Machine-learning estimates, not calculations

Ti(0001)/HfO2(001) (tetragonal zirconia structure)
functional: ML-estimated r²SCAN+rVV10
remark: this method failed a lab check: a work of adhesion's change between two substrates
work of separation: 3.07 J/m²

Pm-3m NbRh3(100) on P63/mmc PtSn(10-10)
functional: ML-estimated r²SCAN+rVV10
work of separation: 2.99 J/m²

NbP(001)/cubic CuI(110) interface
functional: ML-estimated r²SCAN+rVV10
remark: this method failed a lab check: work of separation
work of separation: 1.86 J/m²

P42/mnm MgH2(100) on Immm K2PtS2(011)
functional: ML-estimated r²SCAN+rVV10
work of separation: 0.29 J/m²

Ti5Se4(110)/TaNi3(100) interface
functional: ML-estimated r²SCAN+rVV10
work of separation: 2.25 J/m²

Sr2Nb5O9(001)/Mo3B2(201) interface
functional: ML-estimated r²SCAN+rVV10
work of separation: 1.75 J/m²

Cmcm YGe(111) on Fm-3m Cu(110)
functional: ML-estimated r²SCAN+rVV10
work of separation: 2.6 J/m²

I-42d AgInS2(110) on Fm-3m Rb2O(110)
functional: ML-estimated r²SCAN+rVV10
work of separation: 1.16 J/m²

V5Si3(101)/RbI(110) interface
functional: ML-estimated r²SCAN+rVV10
remark: this method failed a lab check: work of separation
work of separation: 0.64 J/m²

Rh(111) on Sr-ended SrZrO3(101) (orthorhombic perovskite structure)
functional: ML-estimated r²SCAN+rVV10
remark: this method failed a lab check: a work of adhesion's change between two substrates
work of separation: 1.16 J/m²

V6C5(0001)/cubic CdSe(111)A interface
functional: ML-estimated r²SCAN+rVV10
remark: this method failed a lab check: work of separation
work of separation: 1.79 J/m²

V(110)/Sr-terminated SrZrO3(010) (orthorhombic perovskite structure)
functional: ML-estimated r²SCAN+rVV10
remark: this method failed a lab check: a work of adhesion's change between two substrates
work of separation: 1.47 J/m²

As(0001)/FeSi2(110) interface
functional: ML-estimated r²SCAN+rVV10
remark: this method failed a lab check: work of separation
work of separation: 1.13 J/m²

Co2FeSi(110)/RbBr(110) interface
functional: ML-estimated r²SCAN+rVV10
remark: this method failed a lab check: work of separation
work of separation: 0.53 J/m²

BaMg2P2(0001)/hexagonal Si3N4(10-10) interface
functional: ML-estimated r²SCAN+rVV10
work of separation: 2.29 J/m²

P63/mmc CuS(0001) on Cmcm TaB(010)
functional: ML-estimated r²SCAN+rVV10
work of separation: 3.98 J/m²

AgMg(110) on Pd2Si(0001) (Fe2P structure)
functional: ML-estimated r²SCAN+rVV10
remark: this method has passed no lab check, and failed one on pairs that react
work of separation: 2.4 J/m²

TiAl(101)/rhombohedral Ga2O3(0001) interface
functional: ML-estimated r²SCAN+rVV10
remark: this method failed a lab check: work of separation
work of separation: 2.17 J/m²

Fd-3m LiZn(111) on P-3m1 Ni2In3(0001)
functional: ML-estimated r²SCAN+rVV10
work of separation: 2.32 J/m²

Pnnm PtGe2(010) on P63/mmc Hf2S(10-12)
functional: ML-estimated r²SCAN+rVV10
work of separation: 3.15 J/m²

CuAu(101)/GaO2H(100) interface
functional: ML-estimated r²SCAN+rVV10
remark: this method failed a lab check: work of separation
work of separation: 0.95 J/m²

DyH2(111)/NbC(100) interface
functional: ML-estimated r²SCAN+rVV10
work of separation: 2.03 J/m²

HfTe2(0001)/ThCu2P2(0001) interface
functional: ML-estimated r²SCAN+rVV10
remark: this method failed a lab check: work of separation
work of separation: 0.85 J/m²

Pd(111)/Mo2N(100) (anti-anatase structure)
functional: ML-estimated r²SCAN+rVV10
remark: this method has passed no lab check, and failed one on pairs that react
work of separation: 3.71 J/m²

Ti(0001)/TaC(110) (rock salt structure)
functional: ML-estimated r²SCAN+rVV10
remark: this method has passed no lab check, and failed one on pairs that react
work of separation: 5.8 J/m²

hexagonal MoTe2(0001)/Au2O3(010) interface
functional: ML-estimated r²SCAN+rVV10
work of separation: 0.84 J/m²

P63/mmc Os(10-11) on Pm-3m HfIr3(111)
functional: ML-estimated r²SCAN+rVV10
work of separation: 6.24 J/m²

TiRu(111)/HfTe3(001) interface
functional: ML-estimated r²SCAN+rVV10
work of separation: 2.37 J/m²

Fm-3m Au(111) on Cmcm BaCu4S3(010)
functional: ML-estimated r²SCAN+rVV10
remark: this method failed a lab check: work of separation
work of separation: 0.74 J/m²

FeCo(110)/OsP2(101) interface
functional: ML-estimated r²SCAN+rVV10
remark: this method failed a lab check: work of separation
work of separation: 3.43 J/m²

YB4(110)/Mg(10-10) interface
functional: ML-estimated r²SCAN+rVV10
work of separation: 2.32 J/m²

TiSi2(010) [Cmcm]/Y4C5(110) interface
functional: ML-estimated r²SCAN+rVV10
work of separation: 2.77 J/m²